Surrogate-model predictions for known or invented materials.

orthorhombic FeRhSb2O8 in Imm2
functional: ML-r2SCANh
energy of formation: -1.48 eV/atom

rhombohedral Na12CaO7 in R-3
functional: ML-r²SCAN
energy of formation: -1.46 eV/atom